Crystal	Space group	Method	Formation energy per atom [eV/atom]
triclinic KCu(SeO4)2	P-1, no. 2	ML-DFT (r2SCAN)	-0.85